ML-r2SCAN+rVV10 with HSE06 band edges predicts that the Sn(110)/AlN(0001)A interface, coincidence cell 3 (remark: this method failed a lab check) has a Φ$_{Bn}$ of 2.38 eV. ML-r2SCAN+rVV10 with HSE06 band edges gives the Mo$_{2}$B(211)/KLaO$_{2}$(10$\bar{1}$4) interface (remark: this method failed a lab check) a Φ$_{Bn}$ of 1.83 eV. ML-r2SCAN+rVV10 with HSE06 band edges predicts that Fm-3m YSe(100) on P4/nmm ThOTe(001) (remark: this method failed a lab check) has a Φ$_{Bn}$ of -0.39 eV. ML-r2SCAN+rVV10 with HSE06 band edges predicts that the hexagonal Co(0001)/SrAgP(0001) interface (remark: this method failed a lab check) has a Φ$_{Bn}$ of 0.98 eV.